Estimates, from a fitted model

Columns: ML-estimated bulk modulus [gigapascals]; ML-estimated characteristic Debye temperature [kelvin]; ML-estimated thermal conductivity λ [W m⁻¹ K⁻¹]
Mg1.29Fe1.71O4 (Fd-3m) 169 625 9.5
Gd6WO12 147 388 2.04
HgFe3N 172 335 8.0
Mn0.98Mg0.01Ca0.01C0.95Na0.05O3 110 525 3.65
CaO2 109 556 5.5
Pr2BaIn2O7 133 402 2.37
FeSi0.92Sn0.08 180 652 6.8
Mg3P 48.3 452 19.8
Ba0.92Ni4Sb1.6Sn10.4 80 246 17.0
P2Pt0.97Bi0.03 235 460 30.2
Rb0.15Cs0.85Br (Fm-3m) 14.6 131 0.72
SiB4C4 234 1167 39.3
K2TiO3 (Pnma) 50.0 365 2.19
GaPBi (F-43m, cubic) 55 193 5.0